Machine-learning estimates for real and hypothetical materials

compound & symmetry & case & functional & remark & result \\
\hline
amorphous Zr78La22 oxynitride with 43% N & - & - & ML-r2SCAN meta-GGA & a learned potential made the glass & zero-frequency dielectric constant 28.2 \\
AgCo$_2$Ge$_3$ & Fmmm, No. 69 & interchange of one Ag atom and one Ge atom, charge: 0 & ML-r2SCAN meta-GGA & - & swap energy ΔE$_{swap}$ for two nearby atoms 0.71 eV \\